crystal	theory	remark	unrelaxed work of separation [J/m²]
crystalline W3YC4/ZrO2, interfacial oxygen 7 nm⁻²	ML-r2SCAN	a learned potential made the glass	3.12
CaZr/HfO2	ML-r2SCAN	a learned potential made the glass	3.03
crystalline Hf3VC4/ZrO2, interfacial oxygen 2 nm⁻²	ML-r2SCAN	a learned potential made the glass	4.33
Re3Pd on amorphous HfSiO4	ML-r2SCAN	a learned potential made the glass	0.95